Properties predicted by machine learning for possibly hypothetical materials

amorphous silicon aluminum yttrium oxynitride (Al/(Si+Al+Y) = 0.29, Y/(Si+Al+Y) = 0.15, N/(N+O) = 0.4) by an ML model of a learned potential → density 3.23 g/cm³
a-Al<sub>0.08</sub>As<sub>0.13</sub>Te<sub>0.64</sub>S<sub>0.15</sub> by an ML model of a learned potential → density 5.08 g/cm³
a-Si<sub>0.85</sub>Sc<sub>0.1</sub>Mg<sub>0.05</sub>O<sub>1.9</sub> by an ML model of a learned potential → density 2.31 g/cm³
a-La<sub>0.44</sub>Si<sub>0.39</sub>Mg<sub>0.17</sub>O<sub>1.61</sub> by an ML model of a learned potential → density 4.56 g/cm³